Machine-learning estimates (not first-principles results).

We ran ML-r2SCAN+rVV10 on Nb(110) on GeO2(0001) (quartz structure) (remark: this method failed a lab check) and found that its reversible work per unit area to separate the interface into two free surfaces is 3.14 J/m².
We ran ML-r2SCAN+rVV10 on KMgF3(110) covered by Ir(001) (remark: this method failed a lab check) and found that its reversible work per unit area to separate the interface into two free surfaces is 0.69 J/m².